# Surrogate-model predictions for possibly hypothetical materials (not first-principles results)

- Sc(NH3)Cl3 in P-1, No. 2, (1 0 1) surface plane: ML-r²SCAN+rVV10 surface energy 0.18 J/m²
- amorphous Ga0.17Si0.05Sb0.1S0.68: ML-r²SCAN+D3 (remark: a learned potential made the glass) formation energy -0.40 eV/atom
- Ni(001)–CeO2(110) interface: ML-r²SCAN+rVV10 (remark: this method failed a lab check) work of separation 2.05 J/m²
- ordered CoAs0.25P0.75 in Pm, No. 6, (1 0 -1) surface plane: ML-RPBE adsorption energy of H by RPBE -0.14 eV
- O-terminated diamond(111)/Y2C interface: ML-r²SCAN with HSE06 band edges (remark: this method failed a lab check) electron barrier 4.10 eV
- Mn2Si3POs in R-3m, No. 166: ML-DFT-PBEsol phonon-limited resistivity at 300 K 38.8 μΩ cm
- CaAl2S4 in Cccm: ML-DFT-r2SCAN static dielectric constant 9.6
- K3Ga5Nb in Imma, No. 74, (0 0 1) surface plane: ML-DFT-r2SCAN work function 2.15 eV
- Cs2CdCo3F12 in Cm, No. 8: ML-DFT-HSE06 estimated band gap 2.08 eV
- amorphous Ge0.13Si0.23Sb0.06Se0.58: ML-DFT-r2SCAN (remark: a learned potential made the glass) static dielectric constant 9.6
- amorphous Si60Nb28Zn12 oxide: ML-r²SCAN+rVV10 (remark: a learned potential made the glass) density 3.07 g/cm³
- Ag(001)–MoC(10−11) interface: ML-r²SCAN+rVV10 (remark: this method failed a lab check) work of separation 2.33 J/m²